Surrogate-model predictions

When monoclinic HfS3(001) on a cubic HoNiSb(110) substrate is calculated with ML-r2SCAN+rVV10, the work of separation is 1.18 J/m².
When trigonal Co2AlSi2(0001) on a tetragonal CsN3(100) substrate is calculated with ML-r2SCAN+rVV10 (remark: this method failed a lab check: work of separation), the work of separation is 0.51 J/m².
When cubic V3Sn(111) on a cubic K2SnCl6(111) substrate is calculated with ML-r2SCAN+rVV10 (remark: this method failed a lab check: work of separation), the work of separation is 1.89 J/m².
When rhombohedral PtCoO2(0001) on a cubic ErAs(100) substrate is calculated with ML-r2SCAN+rVV10, the work of separation is 3.88 J/m².
When F-43m ZnS(100) on Pnma CaTiO3(010) is calculated with ML-r2SCAN+rVV10, the work of separation is 1.24 J/m².
We ran ML-r2SCAN+rVV10 on P-62m NaO(10-10) on P42/mnm NiF2(110) and found that its work of separation is 1.03 J/m².
We ran ML-r2SCAN+rVV10 on cubic Pd3Sn(111) on a hexagonal La10Si8O3(10-10) substrate and found that its work of separation is 2.52 J/m².
When I4/mcm Pt3Ge(211) on Fm-3m Ir(111) is calculated with ML-r2SCAN+rVV10, the work of separation is 3.86 J/m².
We ran ML-r2SCAN+rVV10 on tetragonal Pt2Si(101) on a tetragonal YB4(100) substrate and found that its work of separation is 2.92 J/m².
We ran ML-r2SCAN+rVV10 on Fm-3m Cu(110) on F-43m BN(100) (remark: this method failed a lab check: work of separation) and found that its work of separation is 2.79 J/m².
We ran ML-r2SCAN+rVV10 on orthorhombic Ti3B4(001) on a cubic Yb(110) substrate and found that its work of separation is 1.59 J/m².
When the VSi2(0001)–Ir(111) interface is calculated with ML-r2SCAN+rVV10 (remark: this method has passed no lab check, and failed one on pairs that react), the work of separation is 5 J/m².
When Fm-3m TiC(100) on P63/mmc LiO(0001) is calculated with ML-r2SCAN+rVV10 (remark: this method failed a lab check: work of separation), the work of separation is 1.08 J/m².
We ran ML-r2SCAN+rVV10 on cubic TiTc(100) on a cubic ScPt(110) substrate and found that its work of separation is 3.51 J/m².
When tetragonal NbIr(100) on a hexagonal Ti5Si3(10-11) substrate is calculated with ML-r2SCAN+rVV10, the work of separation is 5.27 J/m².
When cubic Ag(111) on a hexagonal YGa2(11-20) substrate is calculated with ML-r2SCAN+rVV10, the work of separation is 2.14 J/m².